Learned estimates of DFT results (not simulated directly):

ML-HSE06 + SOC run on InAs/GaAs0.9375P0.0625 on GaAs(001) (remark: this method failed a lab check) finished: hole barrier from the first layer into the second = 0.37 eV
ML-HSE06 + SOC run on In0.3125Al0.4375Ga0.25N/AlN heterojunction, coherently strained to (10−10)-oriented AlN (remark: this method failed a lab check) finished: hole barrier from the first layer into the second = 0.97 eV
ML-HSE06 + SOC run on Al0.125Ga0.875P/In0.0625Al0.3125Ga0.625P on In0.4375Al0.5625P(001) (remark: this method failed a lab check) finished: hole barrier from the first layer into the second = 0.14 eV
ML-HSE06 + SOC run on Al0.5Ga0.5P0.5625Sb0.4375/SiGe (Ge fraction 0.1875) heterojunction, coherently strained to (110)-oriented Ge (remark: this method failed a lab check) finished: hole barrier from the first layer into the second = 0.09 eV
ML-HSE06 + SOC run on GaAsSb (Sb fraction 0.8125)/AlGaSb (Al fraction 0.75) heterojunction, coherently strained to (110)-oriented InAs0.8125Sb0.1875 (remark: this method failed a lab check) finished: hole barrier from the first layer into the second = 0.33 eV
ML-HSE06 + SOC run on In0.625Al0.1875Ga0.1875As/Al0.5625Ga0.4375As0.625Sb0.375 heterojunction, coherently strained to (001)-oriented AlAs0.5625Sb0.4375 (remark: this method failed a lab check) finished: hole barrier from the first layer into the second = -0.18 eV
ML-HSE06 + SOC run on AlAsSb (Sb fraction 0.3125)/InAlP (In fraction 0.5) heterojunction, coherently strained to (001)-oriented GaAs (remark: this method failed a lab check) finished: hole barrier from the first layer into the second = 0.86 eV
ML-HSE06 + SOC run on AlAsSb (Sb fraction 0.8125)/InAlAs (In fraction 0.8125) heterojunction, coherently strained to (001)-oriented GaSb (remark: this method failed a lab check) finished: hole barrier from the first layer into the second = 0.15 eV